Properties predicted by machine learning for materials that may not exist:

With ML-DFT-r2SCAN, we obtain for platinum containing dissolved manganese at 650 kelvin a free energy of segregation to grain boundaries of 0.09 eV.